These calculated values have been blurred a little, so none is exact

cubic GaAs, beryllium atom occupying a gallium site next to copper in place of one gallium atom
functional: approximate HSE06
binding energy (positive if they attract) (Be_Ga(-1) + Cu_Ga(-1) → Be_Ga–Cu_Ga(-2)): -0.17 eV

rock-salt MgO, substitutional boron on the magnesium sublattice paired with a vacant oxygen site
functional: approximate HSE06
remark: B_Mg–v_O can rearrange into a lower defect
equilibrium binding energy at mid-gap: 0.01 eV